# Neural-network predictions for real and hypothetical materials (not first-principles results)

With ML-r²SCAN, we obtain for Tl18TaAs5S24(001) surface (space group #81) a surface energy of 0.17 J/m².

With ML-r2SCAN with HSE06 band edges, we obtain for a Pa atom occupying a Lu lattice site in LuVO4 (space group #141) (remark: further charges may be stable) a trap level E_t − E_v (+/0) of 3.66 eV.

With ML-r2SCAN+rVV10, we obtain for the monoclinic TaSb2 (20-1)/spinel ZnRh2O4 (100) interface (remark: this method failed a lab check) a work of separation per unit area of 2.46 J/m².

Calculations on O solute in Ti at 650 K with ML-r²SCAN yield a grain-boundary segregation free energy ΔG_seg of -0.08 eV.

With ML-HSE06 on a learned potential's paths, we obtain for migration of the B vacancy in TlZnBO3 (space group #2) (ion charge: 2, path: the easiest) an activation barrier for hopping of 1.24 eV.

Calculations on the (111) surface of Ni20Zn3Fe6 (space group Fm-3m) with ML-RPBE yield a RPBE-calculated oxygen adsorption energy ΔE_O* of 0.01 eV.

With ML-r²SCAN, we obtain for CsRbDy2Te4 (space group Cc) an average LTC at 300 K excluding isotope scattering, from r2SCAN Boltzmann transport calculations of 0.96 W/m-K.

With ML-r2SCAN+rVV10, we obtain for Ca3SnSe4 (space group #186) an effective hole mass of 0.33 m_e.

Calculations on amorphous Hf44Al30La15Y11 oxide with ML-r2SCAN+rVV10 (remark: a learned potential made the glass) yield a per-atom formation energy of -3.63 eV per atom.

Calculations on the Si–Ba antisite pair in BaAl2Si2 (space group #164) (charge: 0) with ML-r²SCAN yield a close anti-site pair energy of 4.89 eV.

With ML-r2SCAN+rVV10 with HSE06 band edges, we obtain for a HfN (100) contact to single-layer arsenene (remark: this method failed a lab check) a Φ_Bn of 0.44 eV.

Calculations on a Pd atom occupying a Ga lattice site in ordered AgCd0.5Zn1.5GaS4 (space group #1) (under the most favorable growth conditions for the defect) with ML-r2SCAN with HSE06 band edges (remark: further charges may be stable) yield a defect formation energy E^f for a mid-gap Fermi level of 1.79 eV.

Calculations on the amorphous Ta0.6Si0.4O2.3/GaSb interface with ML-r2SCAN with hybrid band edges (remark: a learned potential made the glass; this method failed a lab check) yield a conduction-band edge of Ta0.6Si0.4O2.3 above that of GaSb of 1.63 eV.

With ML-r2SCAN+rVV10, we obtain for CsIn4Ag3Te6S2 (space group #1) an average LTC at 300 K excluding isotope scattering, from r2SCAN Boltzmann transport calculations of 0.41 W/m-K.

Calculations on amorphous In79Sn15Ga6 oxide with ML-r2SCAN+rVV10 (remark: a learned potential made the glass) yield a per-atom formation energy of -1.79 eV per atom.

Calculations on CaLaH5 (space group #123) with ML-r²SCAN yield an ε(0) of 16.1.

With ML-r2SCAN+rVV10, we obtain for La2GeI2(0001) surface (space group #164) a VBM depth below vacuum of 5.01 eV.

With ML-r2SCAN+rVV10, we obtain for Ba9H11O3N (space group P21/m) an estimated bandgap energy of 2.37 eV.

With ML-r²SCAN, we obtain for Nd6Mg23Ti12Ge2C (space group #225) a shear elastic modulus of 36.1 GPa.

Calculations on ordered BaSe0.2S0.8 (space group #71) with ML-r2SCAN and r2SCAN+rVV10 yield an ε(0) of 12.5.

With ML-r2SCAN+rVV10, we obtain for non-crystalline K2O-WO3-Ta2O5 (molar ratio 78.7:14.8:6.5) (remark: a learned potential made the glass) a per-atom formation energy of -2.02 eV per atom.

With ML-r²SCAN, we obtain for K2PtTeO5 (space group #63) a formation energy per atom of -1.29 eV per atom.

Calculations on KLi3Ca2Ti2O8 (space group P4122) with ML-r²SCAN yield an estimated bandgap energy of 4.02 eV.

With ML-r2SCAN+U, we obtain for ZnFeF5 (space group #14) (remark: without LO-TO splitting) a highest phonon wavenumber at q = 0 (without LO–TO splitting) of 625 1/cm.

With ML-HSE06 with spin–orbit coupling, we obtain for the In0.5625Al0.0625Ga0.375As/In0.6875Al0.3125As heterojunction (substrate: GaSb(001)) (remark: this method failed a lab check) a conduction-band edge of In0.6875Al0.3125As above that of In0.5625Al0.0625Ga0.375As of 0.28 eV.

With ML-r²SCAN, we obtain for amorphous HfSiO4 with a Mg3Ni overlayer, with 2 interfacial O atoms per nm² (remark: a learned potential made the glass) an unrelaxed interfacial separation energy per unit area of 1.81 J/m².

Calculations on Rb3PbB2F9 (space group #164) with ML-r²SCAN yield a formation energy per atom of -2.89 eV per atom.

Calculations on Sr3Ru7B2 (space group #166) with ML-r²SCAN yield an estimated bandgap energy of 0.00 eV.

Calculations on Nb4MoS8 (space group #194) with ML-HSE06 yield an estimated bandgap energy of 0.00 eV.

With ML-r²SCAN, we obtain for a-Ni54Ta37Si9 (remark: a learned potential made the glass; the modulus is about 15% above a fully relaxed glass's) a Young's modulus of elasticity of 158 GPa.

Calculations on La6SnAs4 (space group #63) with ML-r²SCAN yield a ħω_p (r²SCAN) of 1.75 eV.

Calculations on the In0.75Ga0.25As0.8125Sb0.1875/InP heterojunction (substrate: InAs(001)) with ML-HSE06 with spin–orbit coupling (remark: this method failed a lab check) yield a conduction-band edge of InP above that of In0.75Ga0.25As0.8125Sb0.1875 of 0.41 eV.